Estimates from a network trained on simulations (not first-principles results)

Formula & Space group & Functional & Maximum harvesting FOM (e$_{31}$,f)²/(ε_0ε_r) [GPa] \\
\hline
Tl$_{3}$Zn$_{3}$Ta$_{2}$S$_{8}$ & C2, no. 5 & ML-r2SCAN+rVV10 and r2SCAN & 0.6 \\
ordered VSb$_{3}$Te$_{0.75}$SeS$_{2.25}$ & Imm2, no. 44 & ML-r²SCAN & 0.5 \\
MgSc2GeN4 & I-42m & ML-r²SCAN & 17.7 \\
GaAgAsS2 & Pca21 & ML-r2SCAN+rVV10 and r2SCAN & 0.7 \\